Calculated results with some random noise added

α-GaN, In_Ga substitutional defect immediately neighbouring one Cd atom in place of a host Ga atom by approximate HSE06 -> binding energy of the +1 complex 0.13 eV
rutile GeO2, arsenic replacing a germanium atom next to substitutional arsenic on the germanium sublattice by approximate HSE06 -> binding energy (Fermi level at the valence band's top) 0.18 eV
ZrSiO4 (I41/amd), V_O-H_i complex by approximate HSE06 -> binding energy (positive if they attract) (v_O(0) + H_i(-1) → v_O–H_i(-1)) 0.68 eV
zinc-blende ZnSe, V_Se-V_Se pair by approximate HSE06 -> energy released by the reaction v_Se(0) + v_Se(+2) → v_Se–v_Se(+2) 0.53 eV